Machine-learning estimates, not calculations

Within ML-estimated HSE06, Li on Hf's site next to interstitial Li in monoclinic HfO2 (P21/c) (remark: shallow levels aren't counted) is found to have a (+/0) donor level above the valence band of 0.76 eV.
A defect pair of interstitial vanadium and substitutional arsenic in diamond (C) was studied in ML-predicted HSE06 (remark: shallow levels aren't counted), where its (+/0) donor level above the valence band equals 3.06 eV.
Hf on Ga's site next to interstitial Mn in β-Ga2O3 (C2/m) was studied in ML-HSE06 (remark: shallow levels aren't counted), where its (3+/2+) triple donor level above the valence band equals 2.2 eV.
Within ML-estimated HSE06, La on B's site next to interstitial C in h-BN (P63/mmc) (remark: shallow levels aren't counted) is found to have a (-/2-) double acceptor level above the valence band of 4.44 eV.
The N_i–H_i complex in rutile GeO2 was studied in estimated HSE06 (remark: shallow levels aren't counted), where its (2+/+) double donor level above the valence band equals 1.42 eV.
The H_i–Na_Y complex in C-type Y2O3 was studied in surrogate HSE06 (remark: shallow levels aren't counted), where its (+/0) donor level above the valence band equals 0.72 eV.
Within ML-predicted HSE06, F on As's site next to a vacancy of As in zinc-blende GaAs (F-43m) (remark: shallow levels aren't counted) is found to have a (3+/+) transition level above the valence band of 0.2 eV.
The S_N–P_N complex in Si2N2O (No. 36) was studied in ML-estimated HSE06 (remark: shallow levels aren't counted), where its (+/-) transition level above the valence band equals 4.77 eV.